# Approximate values from a learned model for known or invented materials (not first-principles results)

Crystal & Space group & Theory & Surface energy [J m-2] \\
\hline
orthorhombic HfAgKS$_{3}$ (041) surface & Cmcm, #63 & ML-r2SCAN+rVV10 & 0.56 \\